monoclinic C$_6$H$_4$BrN$_3$ [P2$_1$/c] by ML-r²SCAN+SOC => conduction spin splitting coefficient α 0.000 eV Å
Ta5GaHf2 [I4/mmm] by ML-r2SCAN => interband ε2 (2 eV) 21